Estimates for ideal, clean interfaces

Calculations on F-43m TiPtSn(100) on R-3m CuCrO2(1-102) with surrogate r²SCAN+rVV10 yield a work per unit area to separate the interface into two free surfaces of 1.55 J m⁻².